Surrogate-model predictions

α-aluminum oxide, Sc(Al)–V(O) by ML-predicted DFT-HSE06 (remark: shallow levels aren't counted) → (−/2−) charge transition level above the VBM 7.53 eV